Machine-learning estimates, not calculations

Crystal, System, Functional, Remark, Result
rhombohedral LaAlO3, Ti occupying one Al site adjacent to Ta substituting for Al, surrogate HSE06, -, energy gain upon Ta_Al(+2) + Ti_Al(+1) → Ta_Al–Ti_Al(+3) -0.15 eV
c-BN, Mn_B-C_i pair, ML-predicted HSE06, shallow levels aren't counted, ε(-2/-3) above the valence band maximum 5.68 eV
tetragonal SrTiO3, mobile interstitial Al in the +3 charge state, ML-estimated r2SCAN, -, migration energy 1.04 eV
silicon, complex of an interstitial Li atom and Pd on the Si sublattice at nearest-neighbour separation, ML-predicted HSE06, -, reaction energy gain for Pd_Si(0) + Li_i(+1) → Pd_Si–Li_i(+1) 0.32 eV
cubic ZnSe, O on Se's site next to a vacancy of Zn, estimated HSE06, -, energy gain upon O_Se(0) + v_Zn(0) → O_Se–v_Zn(0) 0.49 eV
zinc-blende SiGe, "potassium atom at an interstitial site beside a P_Ge substitution, an ordered alloy", ML-predicted HSE06, shallow levels aren't counted, +2/0 charge-state transition energy above the VBM 0.79 eV
monoclinic HfO2, nearest-neighbour configuration of the La-on-Hf substitution and In substituting for Hf, estimated HSE06, -, binding energy (attraction positive) for In_Hf(+1) + La_Hf(0) → In_Hf–La_Hf(+1) 1.25 eV
m-ZrO2, As_Zr-Ga_O pair, ML-predicted HSE06, -, complex binding energy with E_F at the host's own trapped hole's level 0.11 eV